# Values estimated by a neural network for materials that may not exist (not calculations)

We ran ML-HSE06 on Na2Al2SnS6 (C2/m) and found that its predicted VBM–CBM gap is 2.81 eV.

When cubic Fe₃ZnLa₂Ge₁₃P₁₆ (I23, #197) is calculated with ML-evGW0, the predicted VBM–CBM gap is 1.08 eV.

We ran ML-HSEsol on Rb3Tl3V2Te4S4 (Cmm2) and found that its predicted VBM–CBM gap is 1.51 eV.

When YInTeS (R3m) is calculated with ML-HSE06, the predicted VBM–CBM gap is 0.96 eV.

When trigonal Zn₂SrF₆ (P3̄1m, #162) is calculated with ML-HSE06, the predicted VBM–CBM gap is 7.12 eV.

We ran ML-DD-RSH-CAM with spin-orbit coupling on trigonal ZrRb₂Si₂O₇ (P3, #143) and found that its predicted VBM–CBM gap is 8.69 eV.

When orthorhombic sodium cuprate(III) (NaCuO₂) (Cmcm, #63) is calculated with ML-HSE06, the predicted VBM–CBM gap is 2.63 eV.

We ran ML-HSE06 on MgZn3In3As5Ru2 (R3m) and found that its predicted VBM–CBM gap is 0.00 eV.

When rhombohedral Au₂Y₇S₂ (R3m, #160) is calculated with ML-HSE06 with spin-orbit coupling, the predicted VBM–CBM gap is 0.00 eV.

We ran ML-DD-r2SCANH with spin-orbit coupling on rhombohedral carbon nitride (C₃N₄) (R3̄m, #166) and found that its predicted VBM–CBM gap is 6.38 eV.

We ran ML-HSE06 on orthorhombic Hf₂SrF₁₁ (Ibam, #72) and found that its predicted VBM–CBM gap is 0.05 eV.

When Sr3LaTi4N8 (P4mm) is calculated with ML-HSE06, the predicted VBM–CBM gap is 0.00 eV.

We ran ML-HSE06 on cubic BiK₃Se₃ (P2₁3, #198) and found that its predicted VBM–CBM gap is 2.88 eV.

We ran ML-HSE06 on monoclinic ScLaSr₂O₅ (C2, #5) and found that its predicted VBM–CBM gap is 4.92 eV.

We ran ML-HSE06 on monoclinic Mg₂MnC₃N₆ (C2/m, #12) and found that its predicted VBM–CBM gap is 4.08 eV.

When tetragonal Be₁₇Ag₂Te₁₈ (P4̄m2, #115) is calculated with ML-HSE06, the predicted VBM–CBM gap is 1.64 eV.

When rhombohedral yttrium iodide (YI₃) (R3̄, #148) is calculated with ML-HSE06, the predicted VBM–CBM gap is 3.68 eV.

We ran ML-HSE06 on monoclinic Au₅H₃Cl₂HgI₂N (C2/c, #15) and found that its predicted VBM–CBM gap is 1.27 eV.

We ran ML-HSE06 on orthorhombic Ga₇LiK₂N₆O₇ (P222₁, #17) and found that its predicted VBM–CBM gap is 3.57 eV.

When FrSnSe2S (Pm) is calculated with ML-HSE06+D3, the predicted VBM–CBM gap is 1.92 eV.

When tetragonal TiHfBa₂N₄ (P4mm, #99) is calculated with ML-HSE06, the predicted VBM–CBM gap is 1.89 eV.

When Ca2HfMo9O24 (Cmcm) is calculated with ML-HSE06, the predicted VBM–CBM gap is 1.30 eV.

We ran ML-DD-RSH-CAM with spin-orbit coupling on monoclinic Zn₂MgS₃ (Cc, #9) and found that its predicted VBM–CBM gap is 4.53 eV.

When monoclinic V₁₂Cu₅O₃₀ (C2/m, #12) is calculated with ML-HSE06, the predicted VBM–CBM gap is 0.00 eV.

When monoclinic NiAgF₃ (Pm, #6) is calculated with ML-HSE06, the predicted VBM–CBM gap is 3.54 eV.

We ran ML-GW (G0W0 from r2SCAN) on orthorhombic C₈N₂F₄ (P2₁2₁2₁, #19) and found that its predicted VBM–CBM gap is 5.75 eV.

When LaGe3N5 (P212121) is calculated with ML-HSE06, the predicted VBM–CBM gap is 3.91 eV.

We ran ML-HSE06 on tetragonal NiNaLi₂F₆ (I4/mmm, #139) and found that its predicted VBM–CBM gap is 3.14 eV.

We ran ML-HSE06 on monoclinic strontium orthosilicate (Sr₂SiO₄) (P2₁/m, #11) and found that its predicted VBM–CBM gap is 5.94 eV.

We ran ML-HSE06 on rhombohedral Ta₃MoAs₆O₂₄ (R3, #146) and found that its predicted VBM–CBM gap is 2.53 eV.

When tetragonal Yb₂Ba₃O₅Te (P4/mmm, #123) is calculated with ML-DD-RSH-CAM with spin-orbit coupling, the predicted VBM–CBM gap is 3.27 eV.

When Bi2FePtO6 (P2/m) is calculated with ML-HSE06, the predicted VBM–CBM gap is 1.58 eV.